Sr4Sc3Pd4Au (P2/m) was studied in ML-DFT-r2SCAN, where its Drude plasma energy ħΩ_p equals 2.35 eV.
ZrTi2Nb (Pmm2) was studied in ML-DFT-r2SCAN, where its Drude plasma energy ħΩ_p equals 3.29 eV.
Within ML-DFT-r2SCAN, Bi2Pt5Mg2 (P4/mmm) is found to have a Drude plasma energy ħΩ_p of 4.57 eV.
Ba3MgSn3 (Pmmn) was studied in ML-DFT-r2SCAN, where its Drude plasma energy ħΩ_p equals 0.93 eV.
Within ML-DFT-r2SCAN, La2ScZrP4 (P2/m) is found to have a Drude plasma energy ħΩ_p of 3.81 eV.
Mn4Co3RhW4 (Ima2) was studied in ML-DFT-r2SCAN, where its Drude plasma energy ħΩ_p equals 2.02 eV.
LaAl5 (Cmcm) was studied in ML-r2SCAN, from the Fermi surface, where its average plasma frequency equals 4.22 eV.
Within ML-DFT-r2SCAN, MnBeZn2Ge2 (Cmcm) is found to have a Drude plasma energy ħΩ_p of 3.38 eV.
Within ML-DFT-r2SCAN, PaNiAg4 (C2) is found to have a Drude plasma energy ħΩ_p of 3.05 eV.
Within ML-DFT-r2SCAN, YNb4C5 (C2/m) is found to have a Drude plasma energy ħΩ_p of 4.25 eV.
La2Ir4SbSi3 (P-4m2) was studied in ML-DFT-r2SCAN, where its Drude plasma energy ħΩ_p equals 3.59 eV.
CaAl3Sn (I4mm) was studied in ML-DFT-r2SCAN, where its Drude plasma energy ħΩ_p equals 5.34 eV.